Estimates, from a fitted model

# ML-estimated elastic stiffness c_11 [GPa]; ML-estimated atomic volume Ω [Å³]; ML-estimated formation enthalpy per atom [eV/atom]; ML-estimated Debye temperature Θ_D [K]
Ca1 Mg1 O6 Ti2: 320 10.60 -3.36 667
Zr$_{0.5}$Y$_{0.5}$O$_{1.91}$: 310 12.90 -3.82 584
Ge3 Yb1: 130 19.58 -0.45 292
Lu1 O4 Sb1 (I4$_1$/a): 300 12.15 -2.68 397
Br4 Cd1 Li2: 30 25.6 -1.51 175
Cd1 Co2: 190 13.90 0.15 295
In1 O2 Tl1: 140 15.90 -1.37 245
Mn$_{0.39}$Co$_{0.61}$: 200 11.94 -0.12 433
Hg3 I5 Sn1: 25 38.0 -0.39 103
Cd1 Ir2: 320 16.26 0.11 243
LiNiCl3: 51 19.56 -1.44 248
Co5 Zr1: 240 12.92 -0.21 390
CsCl$_{0.75}$I$_{0.25}$: 33 38.6 -2.18 155
Ce1 In12 Ru4: 150 21.6 -0.26 242
Mo$_{0.99}$W$_{0.01}$: 470 15.52 -0.03 454
Er1 Ir2 N1 Tl2: 220 17.67 -0.37 196
Nd0.25Dy0.75: 66 31.7 -0.05 167
Ag$_{0.8}$Ga$_{0.2}$: 120 16.71 -0.02 206
H2 O2 Sr1: 90 11.96 -2.01 337
Pr2Ti2Se7: 110 23.4 -1.64 239
Mg6 Mn3 O10: 270 10.15 -2.73 673
Mo$_{0.98}$Ta$_{0.02}$: 460 15.52 -0.03 452
Mg$_{0.53}$Cd$_{0.47}$O: 260 11.08 -2.21 514
HgSnF6: 35 14.79 -2.26 185
Re$_{0.8}$Pt$_{0.2}$ (P6$_3$/mmc): 586 14.67 -0.17 396
Ba5 Cl3 Cu1 F9: 79 19.54 -3.52 250
Ti$_{0.58}$V$_{0.42}$ (Im$\bar{3}$m): 150 16.05 -0.01 284
As3 N1: 110 19.48 0.11 277
Mo$_{0.58}$V$_{0.42}$: 380 14.73 -0.11 421
ZrS1.3Se0.7: 130 23.5 -1.69 250
Au1 Cl4 Fe1 Se1: 36 25.1 -0.65 147
F3 Na1 Sr1: 110 14.97 -3.70 391